Surrogate-model predictions

Compound & Method & Remark & Interfacial work of separation [J m-2] \\
\hline
Pm-3m LuPd(100) on Fm-3m NaF(100) & ML-predicted r2SCAN+rVV10 & this method failed a lab check: work of separation & 0.43 \\
monoclinic HgCdO2(11-1)/orthorhombic K2Se3(010) interface & ML-predicted r2SCAN+rVV10 & - & 0.69 \\
cubic Ti2C(111)/rhombohedral CaSnF6(01-12) interface & ML-predicted r2SCAN+rVV10 & this method failed a lab check: work of separation & 4.12 \\
tetragonal Zr5Te4(110)/cubic ZnS(100) interface & ML-predicted r2SCAN+rVV10 & this method failed a lab check: work of separation & 0.83 \\